Estimated by a model fitted to DFT

hexagonal LaGa$_2$(0001) on hexagonal Cd(0001) / ML-r2SCAN+rVV10 / work of separation (WoS): 1.64 J m⁻²
tetragonal FePt(100) on orthorhombic Y$_4$C$_5$(110) / ML-r2SCAN+rVV10 / work of separation (WoS): 2.98 J m⁻²
tetragonal SrHCl(001) on tetragonal MgSiAs$_2$(110) / ML-r2SCAN+rVV10 / work of separation (WoS): 0.34 J m⁻²
cubic Nb(110) on orthorhombic ZnSiN$_2$(120) / ML-r2SCAN+rVV10 (remark: this method failed a lab check: work of separation) / work of separation (WoS): 3.08 J m⁻²